{"formula": "a-In2O3–ZnO–TiO2–SnO2 (44.9 mol% In2O3, 30.4 mol% ZnO, 15.9 mol% TiO2, 8.7 mol% SnO2)", "xc": "ML-DFT (r2SCAN)", "remark": "a learned potential made the glass", "static dielectric constant ε0": 17.0}
{"formula": "a-TiO2–Ta2O5–Bi2O3 (66.7 mol% TiO2, 30 mol% Ta2O5, 3.3 mol% Bi2O3)", "xc": "ML-DFT (r2SCAN)", "remark": "a learned potential made the glass", "static dielectric constant ε0": 24.5}
{"formula": "a-As44Se33Sb23", "xc": "ML-DFT (r2SCAN)", "remark": "a learned potential made the glass", "static dielectric constant ε0": 20.7}
{"formula": "a-PO0.3N1.47", "xc": "ML-DFT (r2SCAN)", "remark": "a learned potential made the glass", "static dielectric constant ε0": 7.45}
{"formula": "amorphous Si39Sr36Ti25 oxide", "xc": "ML-DFT (r2SCAN)", "remark": "a learned potential made the glass", "static dielectric constant ε0": 11.1}
{"formula": "amorphous P80Fe11Zn9 oxide", "xc": "ML-DFT (r2SCAN)", "remark": "a learned potential made the glass", "static dielectric constant ε0": 5.89}
{"formula": "a-Si0.66La0.34O1.29N0.36", "xc": "ML-DFT (r2SCAN)", "remark": "a learned potential made the glass", "static dielectric constant ε0": 12.3}
{"formula": "amorphous Si19S81", "xc": "ML-DFT (r2SCAN)", "remark": "a learned potential made the glass", "static dielectric constant ε0": 4.54}